# A fitted model's guesses (not simulated directly)

ML-r2SCAN+rVV10 with HSE06 band edges gives the Ir(110)–ML h-BN interface (remark: this method failed a lab check) a barrier height Φ<sub>Bn</sub> of 2.42 eV.

ML-r2SCAN+rVV10 with HSE06 band edges gives monolayer α-In2Se3 (tetrahedral In down) on Au(111) (remark: this method failed a lab check) a barrier height Φ<sub>Bn</sub> of 0.56 eV.